ML-r2SCAN+rVV10 gives In4Y16S2O9 (P2/c) an E_f of -2.33 eV per atom. ML-r2SCAN meta-GGA gives Ag2LiPO4 (P-42c) an E_f of -1.65 eV per atom. ML-r2SCAN meta-GGA gives Mo23NiS48 (Fdd2) an E_f of -0.87 eV per atom. ML-HSE06+D3 predicts that FeZnON (Pmc2_1) has an E_f of -0.76 eV per atom. ML-r2SCAN+U+rVV10 gives CrKCs2Cl6 (Fm-3m) an E_f of -2.01 eV per atom. ML-DFT (PBEsol) predicts that Ti4SiC2 (Cmcm) has an E_f of -0.86 eV per atom. ML-r2SCANh predicts that TiLa3O6 (P2_1/m) has an E_f of -3.63 eV per atom. ML-HSE06 hybrid DFT predicts that HgBPS (Pmn2_1) has an E_f of -0.14 eV per atom.